# A fitted model's guesses (not calculations)

We ran ML-r2SCAN on TiNi5Si2 (space group Pbam, no. 55) and found that its atomisation energy per atom is 5.2 eV per atom. We ran ML-r2SCAN on Sr3ZnRu2O9 (space group P21/c, no. 14) and found that its atomisation energy per atom is 5.1 eV per atom. When Zn2Cu4Sn2Pd2Au31 (space group Amm2, no. 38) is calculated with ML-r2SCAN, the atomisation energy per atom is 3.5 eV per atom. We ran ML-r2SCAN on BaGa4O7 (space group Pnma, no. 62) and found that its atomisation energy per atom is 5.0 eV per atom.